These calculated values have been blurred a little, so none is exact

* Si, Al-Pt pair (Al_Si–Pt_Si): approximate HSE06 E_bind (energy cost of separating the pair) for Al_Si⁻¹ + Pt_Si⁺² → (Al_Si–Pt_Si)⁺¹ 1.08 eV
* monoclinic HfZrO4 (Pc), Sc-vacancy pair (Sc_Hf–V_O), modeled as an ordered alloy: approximate HSE06 E_bind (energy cost of separating the pair) for Sc_Hf⁻¹ + V_O⁻¹ → (Sc_Hf–V_O)⁻² 0.61 eV
* monoclinic ZrO2 (P21/c), Ge on Zr's site next to Ge on Zr's site: approximate HSE06 E_bind (energy cost of separating the pair) for Ge_Zr⁻² + Ge_Zr⁰ → (Ge_Zr–Ge_Zr)⁻² 0.53 eV
* wurtzite GaN (P63mc), Al on Ga's site next to interstitial H: approximate HSE06 E_bind (energy cost of separating the pair) for neutral defects 0.1 eV
* α-Al2O3 (R-3c), C on O's site next to Ca on Al's site: approximate HSE06 E_bind (energy cost of separating the pair) for C_O⁰ + Ca_Al⁻¹ → (C_O–Ca_Al)⁻¹ -0.03 eV
* 4H-SiC (P63mc), Al-F pair (Al_Si–F_C): approximate HSE06 E_bind (energy cost of separating the pair) for neutral defects 4.35 eV
* monoclinic HfO2, oxygen divacancy (V_O–V_O): approximate HSE06 E_bind (energy cost of separating the pair) for V_O⁰ + V_O⁰ → (V_O–V_O)⁰ 0.11 eV